| Compound | Space group | Case | Method | Remark | Result |
|---|---|---|---|---|---|
| AuIn2/Si(001), with segregated Ge | - | - | ML-r2SCAN with HSE06 band edges | this method failed a lab check | Φ_Bn 0.62 eV |
| Sc2Se3 | Fddd | Sb on Se's site, in the growth that favours it most | ML-r2SCAN with HSE06 band edges | further charges may be stable | defect formation energy E^f for a mid-gap Fermi level 1.38 eV |
| Na(110)/SnO2-terminated BaSnO3(001) (cubic perovskite type) | - | - | ML-r2SCAN+rVV10 | this method failed a lab check | work of interfacial separation per unit area 1.66 J m⁻² |
| La2Pd4Mg3 | Cmce | (010) surface | ML-DFT-r2SCAN | - | workfunction 3.28 eV |
| Cmcm La3TaO7(110) grown on P21 HfZrO4(001) [ferroelectric hafnia (100)] | - | - | ML-r2SCAN+rVV10 | this method failed a lab check | interface separation energy 1.63 J m⁻² |
| TaIr on CdS(0001) | - | - | ML-DFT-r2SCAN | - | interface energy 0.82 J m⁻² |
| orthorhombic HoAsSe3 | Pnma, orthorhombic | (001) facet | ML-r2SCAN+rVV10 | 4f levels left out | ionization energy 5.63 eV |
| PdBi2/1L-arsenene contact | - | - | ML-r2SCAN+rVV10 | - | W_ad (unrelaxed) 0.32 J m⁻² |